ML estimates for real and hypothetical materials (not calculations):

When Br5ClCs2Pu [Cc, #9] is calculated with ML-r²SCAN+rVV10, the hole eff. mass is 3.9 m_e.

When BaIn2Si2O8 [P21/c] is calculated with ML-r2SCAN, the hole eff. mass is 13.2 m_e.

When CaCl6H16N2Si4 [Pnnm, #58] is calculated with ML-r²SCAN+rVV10, the hole eff. mass is 4.4 m_e.

When BKLi2S3 [Pnma, #62] is calculated with ML-r2SCAN, the hole eff. mass is 1.58 m_e.

We ran ML-r2SCAN on AlF5Na2 [Cmcm, #63] and found that its hole eff. mass is 8.2 m_e.

When BaMoO5Zr [C2/c, #15] is calculated with ML-r²SCAN+U, the hole eff. mass is 1.56 m_e.

We ran ML-r2SCAN on HfLa2N2Te2 [I4/mmm, #139] and found that its hole eff. mass is 0.38 m_e.

We ran ML-r2SCAN on BaLaNO5Ti2 [P1, #1] and found that its hole eff. mass is 1.75 m_e.

When Gd2GeMoO8 [I-4, #82] is calculated with ML-r2SCAN, the hole eff. mass is 5.2 m_e.

When AgCl6K2P [R-3, #148] is calculated with ML-r²SCAN+rVV10, the hole eff. mass is 0.55 m_e.

When Ca2GeSe4 [P21/m] is calculated with ML-r²SCAN+rVV10, the hole eff. mass is 0.61 m_e.

We ran ML-r²SCAN+U on Cu2La2O7 [Fdd2, #43] and found that its hole eff. mass is 4.3 m_e.